Rough figures, taken from calculations and perturbed at random.

For the (Sn_In–O_i) defect complex in c-In2O3, the pair binding energy (neutral defects, > 0 is attractive) at the approximate HSE06 level of theory is -0.07 eV.
For the (C_Si–Mg_Si) defect complex in 4H-CSi, we find the approximate HSE06 pair binding energy (neutral defects, > 0 is attractive) to be 0.9 eV.
The approximate HSE06 number for the pair binding energy (neutral defects, > 0 is attractive) of the (Sc_Hf–H_i) defect complex in ferroelectric orthorhombic HfO2 is about 5.5 eV.
Note that the approximate HSE06 pair binding energy (neutral defects, > 0 is attractive) for the (K_Sn–V_Sn) defect complex in alpha-OSn (No. 129) is about 0.04 eV.
Property: pair binding energy (neutral defects, > 0 is attractive); system: C on N's site next to O on N's site in h-BN (P63/mmc); approximate HSE06 value: 3.82 eV.
The approximate HSE06 result for the pair binding energy (neutral defects, > 0 is attractive) of the (B_C–N_C) defect complex in C (No. 227) is about 6.20 eV.
Note on the (F_O–H_i) defect complex in zircon (O4SiZr): pair binding energy (neutral defects, > 0 is attractive) with approximate HSE06 is about 3.39 eV.
Property: pair binding energy (neutral defects, > 0 is attractive); system: Sn on Hf's site next to a vacancy of O in monoclinic HfO2 (P21/c); approximate HSE06 value: 1.92 eV.
According to approximate HSE06, the pair binding energy (neutral defects, > 0 is attractive) for the (N_O–F_i) defect complex in α-quartz O2Si (remark: N_O–F_i can rearrange into a lower defect; F_i can rearrange into a lower defect) equals about 2.4 eV.
Note on the (Ti_Mo–V_S) defect complex in 2H-MoS2 (No. 194): pair binding energy (neutral defects, > 0 is attractive) with approximate HSE06 is about 0.3 eV.
System: the (Sc_Ti–Sc_Ti) defect complex in tetragonal O3SrTi (No. 140) (remark: sensitive to the host's soft mode; the perfect host can distort, which the reference lacks); functional: approximate HSE06; pair binding energy (neutral defects, > 0 is attractive): about 0.89 eV.
Next is the (Si_Ga–Si_In) defect complex in CuAu-I ordered As2GaIn (ordered alloy) (remark: Si_Ga–Si_In(+2) can rearrange into a lower defect), where approximate HSE06 puts the pair binding energy (neutral defects, > 0 is attractive) at -0.17 eV.
Property: pair binding energy (neutral defects, > 0 is attractive); system: the (Be_Ga–S_O) defect complex in beta-Ga2O3; approximate HSE06 value: 1.7 eV.
The predicted pair binding energy (neutral defects, > 0 is attractive) for Ca on Ga's site next to interstitial Be in wurtzite GaN (P63mc), using approximate HSE06, is 4.24 eV.
As for the (As_Ge–H_i) defect complex in tetragonal GeO2, the pair binding energy (neutral defects, > 0 is attractive) with approximate HSE06 comes out at about 1.09 eV.
The pair binding energy (neutral defects, > 0 is attractive) for the (As_Ga–V_Ga) defect complex in AsGa (remark: As_Ga–v_Ga can rearrange into a lower defect; v_Ga can rearrange into a lower defect), according to approximate HSE06, is 1.83 eV.
Modelling the (In_Ga–Mg_Ga) defect complex in beta-Ga2O3 (No. 12) with approximate HSE06, one finds that the pair binding energy (neutral defects, > 0 is attractive) is about -0.09 eV.
